Estimates from a network trained on simulations:

Calculations on Cs2Sr6Ca2Se13 in Pca21 with ML-r2SCAN and r2SCAN+rVV10 yield an ε_inf of 5.3.
With ML-r²SCAN, we obtain for CsNb3O8 in Cmcm an ε_inf of 3.8.
Calculations on ZnFe2GeN4 in I-42m with ML-r²SCAN yield a r2SCAN-calculated ε_inf of 9.
Calculations on Ge2TeSe2S in P-1 with ML-r²SCAN yield a r2SCAN-calculated ε_inf of 6.5.
Calculations on C7H13CoN12 in Pbcm with ML-r²SCAN yield a r2SCAN-calculated ε_inf of 2.7.
Calculations on Sr2Ca2Bi2Te in Pn-3 with ML-r2SCAN and r2SCAN+rVV10 yield an ε_inf of 8.
Calculations on SrMg2TiV2O12 in P21/m with ML-HSE yield an ε_inf of 3.3.
Calculations on KAlTiO4 in Pna21 with ML-r²SCAN yield an ε_inf of 2.7.
Calculations on CaYBO4 in I4mm with ML-r²SCAN yield a r2SCAN-calculated ε_inf of 3.6.
Calculations on ZnSb2F8 in C2/m with ML-r2SCAN and r2SCAN+rVV10 yield an ε_inf of 2.8.
With ML-PBEsol+U, on the structure from r2SCAN+U, we obtain for PrOsO4 in P21/c an ε_inf of 9.
With ML-r²SCAN, we obtain for Cs4Ca3F10 in I4/mmm an ε_inf of 2.2.